{"formula": "HfTaGe4", "sg": "Immm", "xc": "ML-r2SCAN", "remark": "probably metallic, and in good metals electrons carry most of the heat", "minimum lattice thermal conductivity [W/(m K)]": 0.93}
{"formula": "monoclinic Sr2Mg6Al3Ga3 intermetallic", "sg": "P21/c, No. 14", "xc": "ML-r2SCAN", "remark": "probably metallic, and in good metals electrons carry most of the heat", "minimum lattice thermal conductivity [W/(m K)]": 0.763}